Estimates for ideal, clean interfaces

| crystal | functional | remark | interface separation energy [J m-2] |
|---|---|---|---|
| YSi(010) (Cmcm)/CaGe2O5(100) (P-1) stack | ML-r2SCAN+rVV10 | this method failed a lab check: work of separation | 2.36 |
| YbSi2(11-21) (P6/mmm)/PrH2(111) (Fm-3m) stack | ML-r2SCAN+rVV10 | - | 1.6 |
| R-3m Bi2Se3(0001) on Fm-3m SrO(100) | ML-r2SCAN+rVV10 | - | 0.4 |
| Fm-3m Au(111) on Pm-3m ZrRu(111) | ML-r2SCAN+rVV10 | - | 3.38 |
| HoHg(110) (Pm-3m)/Si(111) (Fd-3m) stack | ML-r2SCAN+rVV10 | this method failed a lab check: work of separation | 2.59 |
| NiO(100) (Fm-3m)/LiI(110) (Fm-3m) stack | ML-r2SCAN+rVV10 | - | 0.37 |
| Fm-3m La(100) on Pm-3m KMgF3(100) | ML-r2SCAN+rVV10 | this method failed a lab check: work of separation | 0.57 |
| Ti(0001) (P6_3/mmc)/SrSn(010) (Cmcm) stack | ML-r2SCAN+rVV10 | - | 1.58 |